Rough figures, taken from calculations and perturbed at random

{"compound": "HfO2", "space_group": "Pca21", "system": "Sc on Hf's site next to a vacancy of O", "method": "approximate HSE06", "association energy (Sc(Hf)^- + V(O)^+ -> (Sc(Hf)-V(O))^0, positive if bound) [eV]": 0.63}